Output of a DFT surrogate.

Calculations on a-Hf–Ti–Mg–O (24.4 at.% Hf, 5.9 at.% Ti, 4.5 at.% Mg and 65.2 at.% O) with ML-r2SCAN with HSE06's shift (remark: a learned potential made the glass; this method failed a lab check) yield an estimated Tauc optical gap of 4.37 eV.

With ML-r2SCAN with HSE06's shift, we obtain for a-Nb–Ti–O (19.8 at.% Nb, 10.2 at.% Ti and 70 at.% O) (remark: a learned potential made the glass; this method failed a lab check) an estimated Tauc optical gap of 4.10 eV.

With ML-r2SCAN with HSE06's shift, we obtain for a-Ti–Te–O (17.7 at.% Ti, 15.7 at.% Te and 66.7 at.% O) (remark: a learned potential made the glass; this method failed a lab check) an estimated Tauc optical gap of 3.61 eV.

Calculations on a-Si–Ca–O–N (37.1 at.% Si, 2 at.% Ca, 30.5 at.% O and 30.5 at.% N) with ML-r2SCAN with HSE06's shift (remark: a learned potential made the glass; this method failed a lab check) yield an estimated Tauc optical gap of 5.10 eV.